Surrogate-model predictions

Within ML-r2SCAN+rVV10, the Immm Ti$_3$B$_4$(001)/I4$_1$/amd Zr$_9$S$_2$(001) interface is found to have an ideal work of separation (W$_{sep}$) of 3.36 J/m2.
Fm-3m CaO(100) on R-3m BaGeF6(01-12) was studied in ML-r2SCAN+rVV10, where its ideal work of separation (W$_{sep}$) equals 0.45 J/m2.
the Pm$\bar{3}$m TaIr$_3$(100)/Pnma chrome carbide (001) interface was studied in ML-r2SCAN+rVV10, where its ideal work of separation (W$_{sep}$) equals 6.16 J/m2.
Within ML-r2SCAN+rVV10, Fd-3m MgCu2(110) on P213 OsSi(100) (remark: this method failed a lab check: work of separation) is found to have an ideal work of separation (W$_{sep}$) of 3.66 J/m2.
the P2$_1$/c Co$_2$Al$_9$(101)/I$\bar{4}$2m Cu$_2$HgSiTe$_4$(103) interface was studied in ML-r2SCAN+rVV10 (remark: this method failed a lab check: work of separation), where its ideal work of separation (W$_{sep}$) equals 1.68 J/m2.
Within ML-r2SCAN+rVV10, the Cmc2$_1$ tungsten diphosphide (010)/R$\bar{3}$c tellurium trioxide (10$\bar{1}$1) interface (remark: this method failed a lab check: work of separation) is found to have an ideal work of separation (W$_{sep}$) of 3.42 J/m2.
Within ML-r2SCAN+rVV10, the Cmcm BaPdS$_2$(110)/Pnma magnesium tetraboride (001) interface is found to have an ideal work of separation (W$_{sep}$) of 0.93 J/m2.
I41/amd Sn(101) on P-6m2 WC(11-20) was studied in ML-r2SCAN+rVV10, where its ideal work of separation (W$_{sep}$) equals 2.59 J/m2.